Rough figures, taken from calculations and perturbed at random

{"compound": "beta-Ga2O3", "system": "Fe_{Ga}–Si_{Ga}", "method": "approximate DFT-HSE06", "binding energy (positive if they attract) (Fe_Ga(0) + Si_Ga(+1) → Fe_Ga–Si_Ga(+1)) [eV]": -0.03}
{"compound": "cubic AsB", "system": "V_{As}–V_{B}", "method": "approximate DFT-HSE06", "remark": "v_As–v_B can rearrange into a lower defect; v_As(0) can rearrange into a lower defect", "binding energy (positive if they attract) (between neutral defects) [eV]": 2.6}
{"compound": "GaInO4Zn", "space_group": "P2/m", "system": "migration of the tungsten interstitial, ordered crystalline, q = +4", "method": "approximate DFT-r2SCAN", "remark": "In r2SCAN a form with the displaced host atom further from the guest, or the host further rearranged, lies up to 0.8 eV below the lowest compact form", "migration barrier (along [0 1 0]) [eV]": 1.28}
{"compound": "ordered Hf0.5Zr0.5O2", "space_group": "Pc", "system": "V_{O}–V_{O}, chemically ordered alloy", "method": "approximate DFT-HSE06", "binding energy (positive if they attract) (between neutral defects) [eV]": -0.65}
{"compound": "SiC", "space_group": "P63mc", "system": "As migration by the interstitial mechanism, 4H, charge +1, unpaired electrons: 2", "method": "approximate DFT-HSE06", "remark": "If the spin changes on the way, to 0 unpaired electrons, the barrier in HSE06 could be as low as 3.06 eV", "migration barrier (within the (0 0 1) plane) [eV]": 3.25}
{"compound": "bixbyite In2O3", "space_group": "Ia-3", "system": "Si_{In}–Sn_{In}", "method": "approximate DFT-HSE06", "binding energy (positive if they attract) (between neutral defects) [eV]": -0.45}
{"compound": "monoclinic HfO2", "space_group": "P2_1/c", "system": "Sn_{Hf}–N_{i}", "method": "approximate DFT-HSE06", "remark": "N_i(-3) can rearrange into a lower defect; the host may rearrange around N_i(-3); N_i can rearrange into a lower defect", "binding energy (positive if they attract) (Sn_Hf(0) + N_i(-3) → Sn_Hf–N_i(-3)) [eV]": 0.16}
{"compound": "2H-AlN", "system": "O_{N}–Sc_{Al}", "method": "approximate DFT-HSE06", "transition level above valence band (0/-1) [eV]": 5.45}
{"compound": "bixbyite O3Sc2", "system": "N_{O}–V_{O}", "method": "approximate DFT-HSE06", "binding energy (positive if they attract) (N_O(-1) + v_O(0) → N_O–v_O(-1)) [eV]": 0.47}
{"compound": "periclase (MgO)", "system": "Ga_{Mg}–Ti_{Mg}", "method": "approximate DFT-HSE06", "transition level above valence band (+3/+2) [eV]": 2.44}
{"compound": "BeO", "space_group": "P63mc", "system": "Mg migration by the vacancy mechanism, wurtzite, on Be's site, paired with a vacancy of Be, charge -2", "method": "approximate DFT-r2SCAN", "migration barrier (within the (0 0 1) plane) [eV]": 1.81}
{"compound": "hexagonal GaN", "system": "F_{i}–F_{i}", "method": "approximate DFT-HSE06", "remark": "the host may rearrange around F_i–F_i(0); F_i can rearrange into a lower defect", "binding energy (positive if they attract) (between neutral defects) [eV]": 2.34}
{"compound": "diamond cubic Si", "space_group": "Fd-3m", "system": "In_{Si}–Sn_{Si}", "method": "approximate DFT-HSE06", "binding energy (positive if they attract) (In_Si(-1) + Sn_Si(0) → In_Si–Sn_Si(-1)) [eV]": 0.27}
{"compound": "zinc-blende SiGe", "space_group": "F-43m", "system": "As on Si's site next to P on Ge's site, an ordered alloy", "method": "approximate DFT-HSE06", "remark": "As_Si–P_Ge can rearrange into a lower defect", "binding energy (positive if they attract) (As_Si(+1) + P_Ge(+1) + 2 e⁻ → As_Si–P_Ge(0)) [eV]": 0.63}
{"compound": "2H-Se2W", "space_group": "P6_3/mmc", "system": "P_{Se}–P_{Se}", "method": "approximate DFT-HSE06", "remark": "P_Se–P_Se(-2) has its parts in two layers", "binding energy (positive if they attract) (P_Se(-1) + P_Se(-1) → P_Se–P_Se(-2)) [eV]": -0.36}
{"compound": "h-BN", "space_group": "P63/mmc", "system": "N on B's site next to interstitial H", "method": "approximate DFT-HSE06", "remark": "at or just beyond a band edge in HSE06", "transition level above valence band (+2/+1) [eV]": -0.45}